Surrogate-model predictions

When Ag(111) on ZnTiO3(10−14) (ilmenite structure) is calculated with ML-predicted r2SCAN+rVV10 (remark: this method failed a lab check: a work of adhesion's change between two substrates), the W_sep is 0.79 J/m^2.

When Cd (0001) in contact with Ta-ended tungsten carbide-type TaN (10−11) is calculated with ML-predicted r2SCAN+rVV10 (remark: this method has passed no lab check, and failed one on pairs that react), the W_sep is 2.43 J/m^2.

We ran ML-predicted r2SCAN+rVV10 on a ZrSi2-type HfGe2 (001)/chalcopyrite AgAlTe2 (110) junction (remark: this method failed a lab check: work of separation) and found that its W_sep is 0.83 J/m^2.

We ran ML-predicted r2SCAN+rVV10 on an α-Pa (110)/tetragonal Cr5B3 (101) junction and found that its W_sep is 5.31 J/m^2.

When a cubic Co2MnSi (111)/PbFCl-type LaSF (001) junction is calculated with ML-predicted r2SCAN+rVV10 (remark: this method failed a lab check: work of separation), the W_sep is 1.81 J/m^2.

We ran ML-predicted r2SCAN+rVV10 on a C15 HfMo2 (100)/tetragonal Zr5Te4 (110) junction and found that its W_sep is 2.25 J/m^2.

We ran ML-predicted r2SCAN+rVV10 on an orthorhombic Ir3Si4 (100)/tetragonal FePt (101) junction and found that its W_sep is 3.2 J/m^2.

We ran ML-predicted r2SCAN+rVV10 on a rhombohedral Ti5Al2C3 (0001)/hexagonal TiB2 (10-12) junction and found that its W_sep is 4.71 J/m^2.

We ran ML-predicted r2SCAN+rVV10 on I4/mmm NbPd3(101) on I41/amd Sn(110) and found that its W_sep is 3.19 J/m^2.

When a cubic TiRu (110)/cubic Sc3InN (111) junction is calculated with ML-predicted r2SCAN+rVV10, the W_sep is 3.7 J/m^2.

When P-6m2 NbN(10-10) on Fd-3m ZnRh2O4(110) is calculated with ML-predicted r2SCAN+rVV10 (remark: this method failed a lab check: work of separation), the W_sep is 1.95 J/m^2.

We ran ML-predicted r2SCAN+rVV10 on Al (111) in contact with V-ended V3Si (111) (remark: this method has passed no lab check, and failed one on pairs that react) and found that its W_sep is 3.42 J/m^2.

When a cubic NaCl (110)/orthorhombic antiperovskite Sr3SiO (001) junction is calculated with ML-predicted r2SCAN+rVV10, the W_sep is 0.56 J/m^2.

We ran ML-predicted r2SCAN+rVV10 on Bi (0001) in contact with Co-ended CoSi (111) (remark: this method has passed no lab check, and failed one on pairs that react) and found that its W_sep is 0.99 J/m^2.

We ran ML-predicted r2SCAN+rVV10 on a zircon-type TbVO4 (100)/α-GaGeTe (0001) junction and found that its W_sep is 0.28 J/m^2.

We ran ML-predicted r2SCAN+rVV10 on a hexagonal Tb (10-10)/tetragonal Ta2B (001) junction and found that its W_sep is 3.71 J/m^2.

When a tetragonal Ba2OTe (001)/orthorhombic K2S3 (010) junction is calculated with ML-predicted r2SCAN+rVV10, the W_sep is 0.44 J/m^2.

When Zr(0001) on Mo2B(101) (CuAl2 structure) is calculated with ML-predicted r2SCAN+rVV10 (remark: this method has passed no lab check, and failed one on pairs that react), the W_sep is 4.75 J/m^2.

When I4/mcm TiSb2(101) on Fd-3m YIr2(110) is calculated with ML-predicted r2SCAN+rVV10, the W_sep is 3.24 J/m^2.

When a bcc Li (110)/rhombohedral Ni3S2 (01-12) junction is calculated with ML-predicted r2SCAN+rVV10, the W_sep is 2.09 J/m^2.

We ran ML-predicted r2SCAN+rVV10 on a hexagonal Nb2AlC (0001)/hcp Os (0001) junction and found that its W_sep is 6 J/m^2.

We ran ML-predicted r2SCAN+rVV10 on a hexagonal WC (10-10)/orthorhombic ThS2 (100) junction (remark: this method failed a lab check: work of separation) and found that its W_sep is 0.95 J/m^2.

When Au(111) on SnO2-ended BaSnO3(001) (cubic perovskite structure) is calculated with ML-predicted r2SCAN+rVV10 (remark: this method failed a lab check: a work of adhesion's change between two substrates), the W_sep is 0.99 J/m^2.

When an orthorhombic Sc2Te3 (001)/perovskite LaLuO3 (001) junction is calculated with ML-predicted r2SCAN+rVV10, the W_sep is 1.55 J/m^2.